Estimated by a model fitted to DFT

According to ML-r2SCAN+rVV10, rock-salt GdSb(100) with a hexagonal Ru(10-10) overlayer has a work of separation of 3.25 J/m^2.

At the ML-r2SCAN+rVV10 level, fcc Rh(111) with a cubic V3Ge(110) overlayer shows a work of separation of 5.79 J/m^2.